Machine-learned estimates follow: all values approximate what the named method would give, and none is a calculation or measurement. Some random noise has been added.

For the E_bind (energy cost of separating the pair) for neutral defects for Nb on Si's site next to interstitial H in diamond cubic Si (Fd-3m), the ML-estimated DFT-HSE06 value is 1.6 eV.
In this work, the interfacial dopant segregation energy for one scandium atom in an interstitial position at the junction of PdGa and Si(100) (remark: an idealized interface) at the ML-estimated DFT-r2SCAN level is -2.8 eV.
Applied to a defect pair of antimony at the arsenic position and a missing indium atom in CuAu-type In$_{0.5}$Ga$_{0.5}$As (compositionally ordered alloy), ML-estimated DFT-HSE06 gives the pair binding energy (neutral defects, positive means attraction) as 0.36 eV.
The ML-estimated DFT-HSE06 functional places the pairing energy (positive = bound) for neutral defects for Al on Ge's site next to Co on Ge's site in diamond-cubic Ge (Fd-3m) at 0.29 eV.
ML-estimated DFT-HSE06 | a defect pair of the gallium vacancy and an oxygen atom occupying an antimony lattice site (V_Ga–O_Sb) in GaSb-I | binding energy (positive means attraction) for neutral pair from neutral constituents | 1.40 eV
The ML-estimated DFT-HSE06 data give the E_bind (positive if bound) for neutral pair from neutral constituents for Sn on Ge's site next to Te on Ge's site in diamond-cubic Ge (Fd-3m) as 0.6 eV.
[ML-estimated DFT-r2SCAN] The work of adhesion (energy per area to part the interface into relaxed surfaces, leaving the impurity where the energy is lower) for the Cu(111)-on-tugarinovite-type MoO2(010) interface carrying a sheet density of 1.4e15 oxygen atoms per cm² (remark: not checked against measurements) is about 1.6 J m⁻².
In the case of a vacancy of N next to Ag on N's site in Si2N2O (Cmc21), the pair binding energy (positive if bound) for neutral pair from neutral constituents from ML-estimated DFT-HSE06 is 2.5 eV.
Next is a single P2Te2V defect in germanium, where ML-estimated DFT-HSE06 puts the total binding energy (neutral cluster relative to all its separate neutral parts, positive if bound) at 7.53 eV.
With the ML-estimated DFT-HSE06 functional, the binding energy for neutral pair from neutral constituents (positive = bound) for a La–Pd defect pair (La_Si–Pd_Si) in Si works out to 2.17 eV.
The short answer is that the ML-estimated DFT-r2SCAN minimum segregation energy (interface minus semiconductor interior, at the most favourable site) for beryllium substituting for Ge located at the Ge(110)/V3Ge boundary (remark: an idealized interface) is -0.5 eV.
Our ML-estimated r2SCAN+rVV10 estimate of the film-substrate work of separation (including relaxation, with the impurity remaining on the surface where it is more stable) for the Cu(111)/rutile-type RuO2(110) boundary decorated with 0.13 ML of oxygen (remark: this method has passed no lab check, and failed one on pairs that react) is 1.4 J m⁻².
In the ML-estimated DFT-r2SCAN description of Rh(111) bonded to β-YF3-type YF3(010) with carbon at a dose of 1.1e15 cm^-2 in between (remark: not checked against measurements), the work of separation is 0.0 J m⁻².
In ML-estimated r2SCAN+rVV10, the interfacial work of separation (both surfaces relaxed, impurity retained by the one that binds it more strongly) associated with K(110) bonded to tungsten carbide-type MoC(10-11) with sulfur impurities at 1.4e15 cm⁻² in between (remark: this method has passed no lab check, and failed one on pairs that react) is 2.44 J m⁻².
For the film-substrate work of separation (including relaxation, with the impurity remaining on the surface where it is more stable) for a film of Ir(111) on rutile-type RuO2(101) with boron at a dose of 1.3e15 cm^-2 at the interface (remark: this method has passed no lab check, and failed one on pairs that react), the ML-estimated r2SCAN+rVV10 value is 4.70 J m⁻².
The value we adopt for the ML-estimated DFT-HSE06 binding energy (positive if they attract) (between neutral defects) of a nearest-neighbor As_{S}–Co_{i} pair in zinc-blende ZnS is 3.30 eV.
